Estimated by a model fitted to DFT

compound & method & ideal work of separation [J m⁻²] \\
\hline
Cu$_2$SiSe$_3$(010) (Cc)/CuCl(110) (F$\bar{4}$3m) junction & surrogate r2SCAN+rVV10 & 0.65 \\
P63/mmc LiNbO2(0001) on P42/ncm AuBr(001) & surrogate r2SCAN+rVV10 & 0.65 \\